orthorhombic Sr3Sn2O7 (100) covered by cubic TaC (100) was studied in ML-r²SCAN+rVV10 (remark: this method failed a lab check), where its interface separation energy equals 0.96 J/m².
Na5FeCl7F [Cmmm] was studied in ML-HSE06, on the structure from r²SCAN+U, where its ε_inf equals 2.59.
Within ML-r²SCAN, FeF2 [I4/mmm] (remark: without LO-TO splitting) is found to have a highest Γ-point phonon frequency of 447 1/cm.
Within ML-r²SCAN+rVV10 with HSE06 band edges, the cubic CeO2 (111)/trigonal MgI2 (0001) heterointerface is found to have a valence band offset of CeO2 with respect to MgI2 of -0.32 eV.
Within ML-r²SCAN, BaAg2F6 [C2/c] is found to have a rigidity modulus of 15.4 GPa.
Within ML-r²SCAN, a V_Mg⁰ center in YMgIn [P-62m] (Mg-rich growth conditions) is found to have a ΔEf of 1.50 eV.
amorphous Ti59Si16Ge15P10 oxide was studied in ML-r²SCAN+rVV10 (remark: a learned potential made the glass), where its gravimetric density equals 3.37 g/cc.
Within ML-r²SCAN with HSE06's shift, melt-quenched amorphous Sc0.85Te0.15O1.575 (remark: a learned potential made the glass; this method failed a lab check) is found to have an estimated Tauc bandgap Eg of 4.36 eV.
Within ML-r²SCAN and r²SCAN+rVV10, K2NaYF6 [P21/c] is found to have a total (electronic + ionic) dielectric constant of 7.3.
In0.5Ga0.5As0.5P0.5/AlAs0.875P0.125, (110) orientation, at the in-plane lattice constant of Ge was studied in ML-HSE06 with spin–orbit coupling (remark: this method failed a lab check), where its conduction band offset of AlAs0.875P0.125 with respect to In0.5Ga0.5As0.5P0.5 equals 0.11 eV.
Ba3Sr2Y6Sc4O20 [P21/m] was studied in ML-r²SCAN, where its rigidity modulus equals 72 GPa.
K3Zn2F7 [I4/mmm] was studied in ML-r²SCAN, where its bulk modulus K equals 63 GPa.